1. interface between Ag(111) and SrSnO<sub>3</sub>(001): ML-r2SCAN+rVV10 (remark: this method failed a lab check) min(W<sub>sep</sub>, 2γ_metal) 1.02 J/m2
2. interface between Sr(111) and LaOBr(001): ML-r2SCAN+rVV10 (remark: this method failed a lab check) min(W<sub>sep</sub>, 2γ_metal) 0.327 J/m2
3. interface between Ir(001) and Si-terminated CoSi(111): ML-r2SCAN+rVV10 (remark: this method failed a lab check) min(W<sub>sep</sub>, 2γ_metal) 4.69 J/m2
4. Ni(001) on Sr-ended SrMoO3(001) (cubic perovskite structure): ML-r2SCAN+rVV10 (remark: this method failed a lab check) min(W<sub>sep</sub>, 2γ_metal) 1.58 J/m2
5. interface between Al(001) and Ga-terminated Ti<sub>2</sub>GaC(0001): ML-r2SCAN+rVV10 (remark: this method failed a lab check) min(W<sub>sep</sub>, 2γ_metal) 2.29 J/m2
6. Ni(001) on ZrC(110) (rock salt structure): ML-r2SCAN+rVV10 (remark: this method failed a lab check) min(W<sub>sep</sub>, 2γ_metal) 4.40 J/m2
7. CuZn(110) on Sr-ended SrVO3(001) (cubic perovskite structure): ML-r2SCAN+rVV10 (remark: this method failed a lab check) min(W<sub>sep</sub>, 2γ_metal) 0.96 J/m2
8. Pt(001) on Ta2C(01−12) (anti-CdI2 structure): ML-r2SCAN+rVV10 (remark: this method failed a lab check) min(W<sub>sep</sub>, 2γ_metal) 5.1 J/m2
9. CuAu(101) on Ta-ended Ta2AlC(0001) (211 MAX structure): ML-r2SCAN+rVV10 (remark: this method failed a lab check) min(W<sub>sep</sub>, 2γ_metal) 2.77 J/m2
10. interface between Mo(110) and MoSi<sub>2</sub>(110): ML-r2SCAN+rVV10 (remark: this method failed a lab check) min(W<sub>sep</sub>, 2γ_metal) 4.97 J/m2
11. Ir(001) on Ti-ended Ti5Si3(0001) (Mn5Si3 structure): ML-r2SCAN+rVV10 (remark: this method failed a lab check) min(W<sub>sep</sub>, 2γ_metal) 5.5 J/m2
12. interface between Pd(111) and KBr(001): ML-r2SCAN+rVV10 (remark: this method failed a lab check) min(W<sub>sep</sub>, 2γ_metal) 0.59 J/m2
13. In(101) on MoB(112) (α-MoB structure): ML-r2SCAN+rVV10 (remark: this method failed a lab check) min(W<sub>sep</sub>, 2γ_metal) 1.02 J/m2
14. interface between Zn(0001) and LaInO<sub>3</sub>(100): ML-r2SCAN+rVV10 (remark: this method failed a lab check) min(W<sub>sep</sub>, 2γ_metal) 0.95 J/m2
15. Pt(001) on ZrO2-ended BaZrO3(001) (cubic perovskite structure): ML-r2SCAN+rVV10 (remark: this method failed a lab check) min(W<sub>sep</sub>, 2γ_metal) 1.63 J/m2
16. interface between Ir(111) and Na<sub>2</sub>O(110): ML-r2SCAN+rVV10 (remark: this method failed a lab check) min(W<sub>sep</sub>, 2γ_metal) 1.24 J/m2